Learned estimates of DFT results (not calculations)

ML-r2SCAN+D3 run on a-GeSiAsSe (atomic ratio Ge:Si:As:Se = 21:22:11:46) (remark: a learned potential made the glass) finished: formation energy = -0.2 eV/atom
ML-r2SCAN+D3 run on amorphous As32Sb26Si12Te30 (remark: a learned potential made the glass) finished: formation energy = 0.1 eV/atom
ML-DFT (r2SCAN) run on amorphous Al60Si36Sr4 oxynitride with 8% N (remark: a learned potential made the glass) finished: formation energy = -2.9 eV/atom
ML-r2SCAN+D3 run on a-GaAsSe (atomic ratio Ga:As:Se = 8:14:78) (remark: a learned potential made the glass) finished: formation energy = -0.1 eV/atom
ML-r2SCAN+D3 run on a-SbS (atomic ratio Sb:S = 28:72) (remark: a learned potential made the glass) finished: formation energy = -0.1 eV/atom
ML-DFT (r2SCAN) run on amorphous Si50Ac27Mg20Ti3 oxynitride with 23% N (remark: a learned potential made the glass) finished: formation energy = -2.7 eV/atom
ML-DFT (r2SCAN) run on amorphous Sr63As37 oxynitride with 28% N (remark: a learned potential made the glass) finished: formation energy = -2.2 eV/atom
ML-r2SCAN+D3 run on amorphous Si48As52 (remark: a learned potential made the glass) finished: formation energy = -0.3 eV/atom
ML-DFT (r2SCAN) run on a-Sr–Si–O–N (23.3 at.% Sr, 20.6 at.% Si, 39.3 at.% O and 16.8 at.% N) (remark: a learned potential made the glass) finished: formation energy = -2.6 eV/atom
ML-r2SCAN+D3 run on a-TaGeSiSe (atomic ratio Ta:Ge:Si:Se = 35:37:16:12) (remark: a learned potential made the glass) finished: formation energy = -1.0 eV/atom
ML-DFT (r2SCAN) run on a-La–Si–O–N (25.3 at.% La, 15.5 at.% Si, 39.7 at.% O and 19.5 at.% N) (remark: a learned potential made the glass) finished: formation energy = -2.7 eV/atom
ML-DFT (r2SCAN) run on a-Si–Sr–O–N (25.2 at.% Si, 14.8 at.% Sr, 49.1 at.% O and 10.8 at.% N) (remark: a learned potential made the glass) finished: formation energy = -2.7 eV/atom